Properties predicted by machine learning:

crystal  space group  method  result
CsRbNi9In11  P-3m1, No. 164  ML-DFT (r2SCAN)  ω_p 3.68 eV
VSi  Pm-3m, No. 221  ML-DFT (r2SCAN)  ω_p 5.54 eV
Mg4Ti3V6Zn8Ir5  P3m1, No. 156  ML-DFT (r2SCAN)  ω_p 1.43 eV
Nb2Cr3Ru  P63/mmc, No. 194  ML-DFT (r2SCAN)  ω_p 2.39 eV
Ba2RhP  Amm2, No. 38  ML-r2SCAN+rVV10  ω_p 1.33 eV
Y3Tm3RhPtIr  I4/mmm, No. 139  ML-DFT (r2SCAN)  ω_p 3.13 eV
Mn4NiSb4Ru3Rh4  I-4m2, No. 119  ML-DFT (r2SCAN)  ω_p 3.44 eV
HoTi2Zn2SnPd6  P-62m, No. 189  ML-DFT (r2SCAN)  ω_p 2.85 eV
Y2Hf2N3  C2/m, No. 12  ML-DFT (r2SCAN)  ω_p 2.92 eV
TbRuGe  Pnma  ML-DFT (r2SCAN)  ω_p 3.02 eV
SrCo2Ga2B  P4/mmm, No. 123  ML-DFT (r2SCAN)  ω_p 3.15 eV
La3Ge2Cl  Immm, No. 71  ML-DFT (r2SCAN)  unscreened plasma frequency ω_p from the r²SCAN functional 1.40 eV